Approximate values from a learned model for materials that may not exist (not simulated directly).

compound; space group; case; theory; result
AlBiIn₂S₆; C2/c; -; ML-r²SCAN+rVV10; electron density of states mass 0.90 m_e
InMnSTe; Cc; at 300 kelvin; ML-r²SCAN+rVV10; lattice thermal diffusivity 1.82 mm²/s
AgAs₂CaZn; P3m1; -; ML-r2SCAN; zero point energy 24.4 meV/atom
Ir₄NbZn; F4̄3m; -; ML-r2SCAN; mean interband ε2 from 800 to 2500 nm 53.9